cubic Cr0.15W0.45Mn0.6Fe0.6Co0.6Ni0.6O4 (Fd-3m)    ML-estimated cell parameter a    7.85 Å
Actually the ML-estimated a-axis lattice constant of tetragonal Cs2As4Pt3O14 (P4/n) is 7.5 Angstrom.
ML-estimated a lattice parameter of tetragonal Ba2CoBr3H2O2 (I41/acd) is 8.1 Å at RT.
tetragonal Mg2OF2 (P42/nmc) features an ML-estimated lattice constant a of 4.107 Å.